Predictions of a model fitted to DFT

Al (Fm-3m), dilute Ca solute by ML-DFT (r2SCAN) => solution energy E_sol (elemental solute reference) 0.26 eV
GaZn2Pd15In2 (Pm) by ML-hybrid DFT (HSE06) => formation enthalpy -0.43 eV atom⁻¹
BaHfxTi1−xO3 (x = 0.5)–BaHfxSn1−xO3 (x = 0.5) heterointerface grown on SrHf0.5Ti0.5O3(001) by an ML model of a dielectric-dependent hybrid with spin–orbit coupling (remark: this method failed a lab check) => valence-band edge of the first layer above that of the second layer 0.43 eV
triclinic In2SbPd9 (P1) by ML-DFT (r2SCAN) => B0 157 GPa